These calculated values have been blurred a little, so none is exact

Crystal, Space group, Case, Method, Remark, Result
HfO2, #29, Ti(Hf)–Zr(Hf) pair, approximate hybrid DFT (HSE06), -, transition level above valence band (+2/+1) 0.16 eV
diamond cubic Si, -, substitutional Au complexed with vanadium in an interstitial position, approximate hybrid DFT (HSE06), -, transition level above valence band (+2/+1) -0.12 eV
4H-SiC, P63mc, interstitial C next to interstitial F, approximate hybrid DFT (HSE06), -, transition level above valence band (-1/-2) 2.2 eV
m-O2Zr, -, Ca(Zr)–Ta(Zr) pair, approximate hybrid DFT (HSE06), the host may rearrange around Ca_Zr–Ta_Zr(+1), transition level above valence band (+1/-1) 1.03 eV
HfZrO4, Pc, "C on O's site next to F on O's site, an ordered alloy", approximate hybrid DFT (HSE06), -, transition level above valence band (+1/-1) 2.33 eV
theta-Al2O3, -, F(O)–Hf(Al) pair, approximate hybrid DFT (HSE06), -, transition level above valence band (0/-1) 5.11 eV